# Neural-network predictions for possibly hypothetical materials

Task: estimate the ML-DFT-r2SCAN result for a stack with a mixed oxide of lanthanum (50%) and samarium (50%) between amorphous SiO₂ and amorphous HfO₂ (remark: a learned potential made the glass; this method failed a lab check; the HfO2 is largely crystalline).
Answer: Vth shift -0.58 V